Neural-network predictions (not calculations)

Calculations on Gd2Mn3V3 in Pm-3m with ML-DFT (r2SCAN) yield a T_Debye of 293 K. With ML-DFT (r2SCAN), we obtain for hexagonal Al3IrSiSnY3 in No. 174 a T_Debye of 404 K. With ML-r²SCAN+rVV10, we obtain for rhombohedral AgBa8Pd3 in No. 166 a T_Debye of 107 K. With ML-DFT (r2SCAN), we obtain for orthorhombic Co2CuSc2 in No. 71 a T_Debye of 347 K. Calculations on rhombohedral Sn4Ti7 in No. 166 with ML-DFT (r2SCAN) yield a T_Debye of 333 K. Calculations on tetragonal Au12Fe4Sm in No. 123 with ML-DFT (r2SCAN) yield a T_Debye of 181 K. Calculations on cubic GeO4V2 in No. 227 with ML-r²SCAN+U yield a T_Debye of 589 K. With ML-DFT (r2SCAN), we obtain for monoclinic Cu10Ga3Nb3V2Zn2 in No. 10 a T_Debye of 392 K.